amorphous aluminum boron oxynitride (Al₀.₇₄B₀.₂₆O₀.₇₆₆N₀.₄₉) was studied in ML-r²SCAN with HSE06's shift (remark: a learned potential made the glass; this method failed a lab check), where its predicted Tauc gap equals 4.92 eV.